Surrogate-model predictions (not simulated directly)

[ML-DFT-HSE06] MgKBAs2 (space group P2/m): predicted energy gap = 1.87 eV
[ML-DFT-HSE06] MoInO3 (space group P4mm): predicted energy gap = 0.48 eV
[ML-DFT-HSE06] Hg4BiSe2Cl5 (space group P21/c): predicted energy gap = 2.99 eV
[ML-DFT-HSE06] Ag4Br2Au2F (space group C2/m): predicted energy gap = 0.00 eV
[ML-DFT-HSE06] GaBaPO (space group P63mc): predicted energy gap = 2.29 eV
[ML-DFT-HSE06] Sm2CdGe2 (space group P4/mbm) (remark: 4f levels left out): predicted energy gap = 0.00 eV
[ML-DFT-HSE06] Zr2InSe4 (space group P2/m): predicted energy gap = 0.00 eV
[ML-DFT-HSE06] Si24OS47 (space group P1): predicted energy gap = 3.39 eV
[ML-HSEsol] Cd8Hg15Zn8BaS32 (space group I-4): predicted energy gap = 1.44 eV
[ML-DD-RSH-CAM with spin-orbit coupling] YbP2N4 (space group P-3m1): predicted energy gap = 3.26 eV
[ML-HSE06+D3] MgCuBa2O2SF (space group P4/nmm): predicted energy gap = 2.96 eV
[ML-DFT-HSE06] TlGeSe3 (space group R-3c): predicted energy gap = 0.00 eV